Fm-3m HfN(100) on F-43m InP(110) was studied in ML-r²SCAN+rVV10, where its interface dipole equals -2.51 eV.

Within ML-DFT (r2SCAN), As₂₁Ni₈Pd₃ [#12] is found to have a resistivity times mean free path along best axis of 18.9 ×10⁻¹⁶ Ω m².